Estimated by a model fitted to DFT

According to ML-estimated r²SCAN+rVV10, the Cr₃C(010) (Pnma)/AgAlS₂(101) (I4̄2d) interface (remark: this method failed a lab check: work of separation) has a work of separation of 2.83 J/m².